Formula, Symmetry, Method, Mean electron mass [electron masses]
triclinic C16H16N2O5Zn, P-1, ML-r²SCAN+rVV10, 8.0
tetragonal WTl2Se4, P-42_1m, ML-r²SCAN, 1.40
triclinic C9H9BrNaO7PS, P-1, ML-r²SCAN+rVV10, 6.6
triclinic S16In13FHf2O2, P-1, ML-r²SCAN+rVV10, 0.75